- LaCaAg2In2 [P-3m1, no. 164]: ML-DFT (r2SCAN) smallest principal Drude plasma energy ħω_p 3.68 eV
- BaDy2S4 [Pnma]: ML-r2SCAN shifted to the HSE06 gap (remark: 4f levels left out) predicted offset of the absorption onset above the band gap 0.768 eV
- Ba2P [R-3m, no. 166]: ML-r2SCAN+rVV10 interband part of Im ε(ω) at a photon energy of 1 eV 2.82
- Y6CoAl2 [Imm2, no. 44]: ML-DFT (PBEsol) total magnetic moment per atom 0.001 μB/atom
- ScRuSn [P-62m]: ML-DFT (r2SCAN) electronic DOS at the Fermi energy 0.486 per eV per atom
- La2Hf2AsSb [I4mm]: ML-r2SCAN+rVV10 longitudinal wave speed cL 3.99 km s⁻¹
- URuB4 [Pbam, no. 55]: ML-DFT (r2SCAN) maximum spin moment within an atomic sphere 1.54 μB
- La2HfZn4As3 [P-4m2, no. 115]: ML-DFT (r2SCAN) first (lowest) plasmon energy 14.2 eV
- Pr2B4Ir3Pd3Ru9 [P3m1, no. 156]: ML-DFT (r2SCAN) CIELAB lightness L* 82.9
- BaZn2O3 [Immm, no. 71]: ML-DFT (r2SCAN) polaron-renormalized hole effective mass 3.30 mₑ
- Bi2MoO6 [Aea2, no. 41], Ge on the Bi site (Ge_Bi): ML-r2SCAN, against HSE06's band edges ionisation energy of the defect's deepest level with respect to the closer band edge 1.06 eV
- defect chalcopyrite zinc aluminum telluride: ML-r2SCAN+rVV10 formation enthalpy with spin-orbit coupling -0.56 eV/atom
- GaRbCl6 [Cmmm, no. 65]: ML-r2SCAN+rVV10 shifted to the HSE06 gap absorption threshold for vertical transitions at α = 10 μm⁻¹ 4.74 eV
- Cs7Zr8Cu3Si2As4 [Cc, no. 9]: ML-DFT (r2SCAN) longitudinal wave speed cL 3.08 km s⁻¹
- Sr2NiZrO6 [P21]: ML-r2SCAN+U modulus of elasticity in tension 208 GPa
- Mn12Te4P3Se [Pmmm, no. 47]: ML-DFT (r2SCAN) bulk modulus B 44 GPa
- NiCoP [P-62m, no. 189]: ML-DFT (r2SCAN) interband part of Im ε(ω) at a photon energy of 1 eV 35.2
- VMoSiO5 [C2/c]: ML-r2SCAN+rVV10 predicted smallest valence-to-conduction band separation at the same k-point 0.78 eV
- sodium orthovanadate [Imma, no. 74], (011) surface, from the bulk band edges: ML-DFT (r2SCAN) conduction band minimum below the vacuum level 1.11 eV
- Al4MoZn5 [P1, no. 1]: ML-DFT (r2SCAN) elastic tensor component C33 196 GPa
- KSr15ZnAl7Nb8O48 [R3m, no. 160]: ML-DFT (r2SCAN) crystal density 5.45 g/cm^3
- Tc3Mn3C [Fd-3m, no. 227]: ML-DFT (PBEsol) absolute spin polarisation at the Fermi level 3.3 %
- Nb2Pd2InSb [P-1, no. 2]: ML-DFT (r2SCAN) vibrational Helmholtz energy A_vib at 200 K 2.5 meV per atom
- Lu3Ti4NiS11O3 [Cm, no. 8]: ML-r2SCAN shifted to the HSE06 gap absorption threshold for vertical transitions at α = 1 μm⁻¹ 1.14 eV